Surrogate-model predictions

Calculations on the F_O-Al_i pair in α-Al2O3 with ML-HSE06 yield a binding energy (attraction positive) for F_O(+1) + Al_i(+3) → F_O–Al_i(+4) of -1.2 eV.
With estimated HSE06, we obtain for an extra Na atom between lattice sites as a nearest neighbour of substitutional C on the O site in monoclinic HfO2 a binding energy (positive if they attract) (between neutral defects) of 3.25 eV.
Calculations on Ta hopping via vacancies in SiC (space group F-43m) (3C, on Si's site, paired with a vacancy of Si, charge +1) with ML-estimated r2SCAN yield a migration barrier of 5.75 eV.